Calculated results with some random noise added

| formula | symmetry | system | functional | remark | result |
|---|---|---|---|---|---|
| LaAlO3 | - | mobile interstitial B carrying total charge +3, rhombohedral | approximate HSE06 | - | kinetic barrier to long-range diffusion (within the (0 0 1) plane) 1.35 eV |
| GeO2 | - | Sn atom at an interstitial site in charge state +4, α-quartz | approximate r2SCAN | r2SCAN's barrier changed by -0.35 eV from the smaller supercell to the larger, so it may not be converged in the cell's size | migration barrier (along [0 0 1]) 0.91 eV |
| monoclinic ZrO2 | - | La-on-Zr substitution as a nearest neighbour of F substituting for O | approximate HSE06 | the host may rearrange around F_O–La_Zr(+2) | ε(+2/+1) − E_V -0.06 eV |
| HfO2 | Pca21 | interstitial tin diffusion, polar orthorhombic, charge 0 | approximate HSE06 | - | hopping barrier for long-range diffusion (along [1 0 0]) 1.97 eV |
| beta-Si3N4 | P63/m | Si substituting for N beside Mg at a Si site | approximate HSE06 | - | binding energy in the neutral charge state 6.16 eV |
| diamond-cubic Ge | - | substitutional P on the Ge site immediately neighbouring the O interstitial | approximate HSE06 | - | binding energy when E_F lies at the conduction band's bottom 1.07 eV |
| 4H-SiC | - | 1NN complex of the P-on-C substitution with Si occupying one C site | approximate HSE06 | - | ε(+2/+1) − E_V -0.15 eV |
| A-La2O3 | - | nearest-neighbour configuration of substitutional Si on the La site and one N atom in place of a host O atom | approximate HSE06 | - | neutral complex dissociation energy 3.42 eV |
| AlAs | F-43m | vacancy-mediated N diffusion, zinc-blende, on As's site, paired with a vacancy of As, charge +1 | approximate r2SCAN | - | migration barrier (in all three dimensions) 3.62 eV |
| θ-Al2O3 | - | Mg on Al's site next to Mg on Al's site | approximate HSE06 | - | binding energy of the 0 complex -0.09 eV |
| c-Si | - | Au occupying one Si site with Sn on the Si sublattice as its nearest neighbour | approximate HSE06 | - | fixed-charge binding energy (q = -1) 0.49 eV |
| wurtzite BeO | - | complex of substitutional B on the Be site and substitutional B on the Be site at nearest-neighbour separation | approximate HSE06 | B_Be–B_Be(-6) has rearranged away from the named sites; some electrons of B_Be–B_Be(-6) may be the host's own; B_Be–B_Be(-6) may not be converged | fixed-charge binding energy for B_Be(-3) + B_Be(-3) → B_Be–B_Be(-6) 1.1 eV |
| bulk hexagonal BN | - | complex of silicon replacing a boron atom and a Si_B substitution | approximate HSE06 | - | energy of the +1/0 transition above the valence band top 2.95 eV |
| zinc-blende ZnS | - | interstitial Ta atoms carrying total charge +2, unpaired electrons: 3 | approximate r2SCAN | If the spin changes on the way, to 1 unpaired electrons, the barrier in r2SCAN could be as low as 1.21 eV; If the spin changes on the way, to 1 unpaired electrons, the barrier in HSE06 could be as low as 1.48 eV | kinetic barrier to long-range diffusion (in all three dimensions) 1.72 eV |
| β-Ga2O3 | - | substitutional Cl on the O sublattice next to a N atom occupying an O site | approximate HSE06 | - | binding energy with pair and constituents neutral 2.57 eV |
| Hf0.5Zr0.5O2 in hafnia's polar orthorhombic form, with Hf and Zr in alternate (001) planes | - | F substituting for O paired with a H interstitial | approximate HSE06 | - | binding energy (positive if they attract) (between neutral defects) 3.09 eV |
| 2H-MoS2 | - | C occupying one S site as a nearest neighbour of one W atom in place of a host Mo atom | approximate HSE06 | - | reaction energy gain for C_S(-1) + W_Mo(0) → C_S–W_Mo(-1) 0.64 eV |
| wurtzite GaN | - | single Si atom replacing Ga in the first coordination shell of interstitial H | approximate HSE06 | - | charge-conserving binding energy for Si_Ga(+1) + H_i(-1) → Si_Ga–H_i(0) 0.37 eV |
| ZrSiO4 | I41/amd | P occupying one Si site adjacent to one Al atom in place of a host Si atom | approximate HSE06 | - | position of the +1/0 level above the VBM 0.48 eV |
| 2H-AlN | - | Zr at an Al site next to an extra, interstitial N atom | approximate HSE06 | - | fixed-charge binding energy (q = +2) -0.56 eV |
| zinc-blende GaAs | - | Ga_As-V_As pair | approximate HSE06 | Ga_As–v_As(-3) can rearrange into a lower defect; Ga_As–v_As can rearrange into a lower defect | E(-1/-3) − E_VBM 0.66 eV |
| SnO2 | P42/mnm | +2 state of the interstitial Ca atom, rutile | approximate r2SCAN | - | long-range migration barrier (along [0 0 1]) 0.17 eV |
| hafnon, HfSiO4 | - | B occupying one Si site directly beside a single Ti atom replacing Hf | approximate HSE06 | - | binding energy with pair and constituents neutral 0.46 eV |
| α-quartz SiO2 | - | Al_Si-Sn_Si pair | approximate HSE06 | some electrons of Al_Si–Sn_Si(-2) may be the host's own | binding energy (positive if they attract) (Al_Si(-1) + Sn_Si(-1) → Al_Si–Sn_Si(-2)) -1.25 eV |